Calculated results with some random noise added

Calculations on Cd on Ga's site next to S on P's site in zinc-blende GaP (F-43m) with approximate HSE06 yield an E_bind (energy cost of separating the pair) for Cd_Ga (q = -1) + S_P (q = +1) ⇌ (Cd_Ga-S_P) (q = 0) of 1.11 eV.
Calculations on a C–Be defect pair (C_P–Be_In) in zinc-blende InP (No. 216) with approximate HSE06 yield an E_bind (energy cost of separating the pair) for Be_In (q = -1) + C_P (q = -1) + h⁺ ⇌ (Be_In-C_P) (q = -1) of -0.12 eV.
With approximate HSE06, we obtain for a Si–Au defect pair (Siᵢ–Au_Si) in diamond cubic Si (No. 227) (remark: Au_Si–Si_i(+1) has rearranged away from the named sites) an E_bind (energy cost of separating the pair) for Au_Si (q = -1) + Siᵢ (q = +2) ⇌ (Au_Si-Siᵢ) (q = +1) of 3.57 eV.
With approximate HSE06, we obtain for a Zn–Li defect pair (Zn_Ga–Li_Zn) in InGaZnO₄ (No. 10) (atomically ordered alloy) an E_bind (energy cost of separating the pair) for neutral defects of -0.09 eV.
Calculations on a vacancy–C defect pair (V_N–C_Si) in beta-Si₃N₄ with approximate HSE06 (remark: C_Si–v_N can rearrange into a lower defect) yield an E_bind (energy cost of separating the pair) for C_Si (q = 0) + V_N (q = -1) ⇌ (C_Si-V_N) (q = -1) of 1.43 eV.
With approximate HSE06, we obtain for a vacancy–P defect pair (V_Si–P_Si) in zinc-blende SiC (remark: P_Si–v_Si can rearrange into a lower defect; v_Si can rearrange into a lower defect) an E_bind (energy cost of separating the pair) for P_Si (q = +1) + V_Si (q = -1) ⇌ (P_Si-V_Si) (q = 0) of 0.61 eV.
With approximate HSE06, we obtain for a Zr–F defect pair (Zr_La–F_O) in hexagonal La₂O₃ an E_bind (energy cost of separating the pair) for Fermi energy at mid-gap of -0.22 eV.
With approximate HSE06, we obtain for a Zn–Cl defect pair (Zn_Cu–Cl_O) in cuprite Cu₂O an E_bind (energy cost of separating the pair) for Fermi energy at mid-gap of 0.47 eV.
With approximate HSE06, we obtain for a N–C defect pair (N_O–C_Si) in α-quartz SiO₂ (No. 154) an E_bind (energy cost of separating the pair) for neutral defects of 0.58 eV.
Calculations on a Si–Sc defect pair (Si_Ga–Sc_Ga) in wurtzite GaN (No. 186) with approximate HSE06 yield an E_bind (energy cost of separating the pair) for Sc_Ga (q = 0) + Si_Ga (q = +1) ⇌ (Sc_Ga-Si_Ga) (q = +1) of -0.05 eV.
With approximate HSE06, we obtain for a S–Ga defect pair (S_As–Ga_As) in zinc-blende GaAs (No. 216) an E_bind (energy cost of separating the pair) for neutral defects of 1.39 eV.
Calculations on a W–N defect pair (W_Hf–N_O) in ordered Hf₀.₅Zr₀.₅O₂ (No. 7) (atomically ordered alloy) with approximate HSE06 (remark: a level of N_O–W_Hf may be missing) yield an E_bind (energy cost of separating the pair) for N_O (q = -1) + W_Hf (q = +1) ⇌ (N_O-W_Hf) (q = 0) of 0.7 eV.
Calculations on a B–Al defect pair (B_Si–Al_Si) in zircon-type HfSiO₄ with approximate HSE06 (remark: Al_Si–B_Si can rearrange into a lower defect) yield an E_bind (energy cost of separating the pair) for Al_Si (q = -1) + B_Si (q = 0) ⇌ (Al_Si-B_Si) (q = -1) of -0.13 eV.
Calculations on Cl on O's site next to La on Zr's site in monoclinic ZrO2 (P21/c) with approximate HSE06 yield an E_bind (energy cost of separating the pair) for Cl_O (q = +1) + La_Zr (q = -1) ⇌ (Cl_O-La_Zr) (q = 0) of 0.67 eV.
Calculations on a Se–Cl defect pair (Se_S–Cl_S) in 2H-MoS₂ with approximate HSE06 (remark: Cl_S–Se_S(0) has its parts in two layers) yield an E_bind (energy cost of separating the pair) for neutral defects of -0.07 eV.
Calculations on a Nb–Mg defect pair (Nb_Ti–Mg_Ti) in tetragonal SrTiO₃ with approximate HSE06 (remark: sensitive to the host's soft mode; the perfect host can distort, which the reference lacks; the host may rearrange around Mg_Ti(0)) yield an E_bind (energy cost of separating the pair) for neutral defects of 2.23 eV.